Machine-learning estimates, not calculations

[ML-predicted r2SCAN+rVV10] tetragonal Cr5B3 (001) on tetragonal W2B (001): work of separation W_sep = 7.65 J m⁻²
[ML-predicted r2SCAN+rVV10] cubic Nb3Pt (111) on orthorhombic Y3TaO7 (110) (remark: this method failed a lab check: work of separation): work of separation W_sep = 2.38 J m⁻²
[ML-predicted r2SCAN+rVV10] rhombohedral PdCoO2 (0001) on cubic LiCl (100) (remark: this method failed a lab check: work of separation): work of separation W_sep = 1.21 J m⁻²
[ML-predicted r2SCAN+rVV10] tetragonal ZrS (001) on scheelite CaWO4 (001) (remark: this method failed a lab check: work of separation): work of separation W_sep = 1.22 J m⁻²